Estimates, from a fitted model

For each compound: ML-estimated band gap [eV]; ML-estimated compression modulus [gigapascals]; ML-estimated average volume per atom [Å³]; ML-estimated characteristic Debye temperature [kelvin]; ML-estimated thermal conductivity [W/(m K)]
Sr₆H₃N₂ClO = 2.19 49 19.93 310 1.50
Ca₃Si₀.₉₆Sn₀.₀₄Se (Imma, orthorhombic) = 1.03 44 27.9 320 1.19
Cs₂ZrCl₄Br₂ (Fm3̄m, cubic) = 4.07 13 32.9 140 0.56
Ba3CoNb2S9 = 1.05 55 23.4 270 0.68
InAgSiSe4 = 2.17 37 25.5 200 0.75
NaMgAs₀.₈₅P₀.₁₅O₄ = 5.52 75 12.02 510 2.90
Co0.85Pt0.15Cl2 = 2.96 26 21.5 200 2.11
Sc3Pb10Br3O13 = 2.92 33 19.85 190 1.24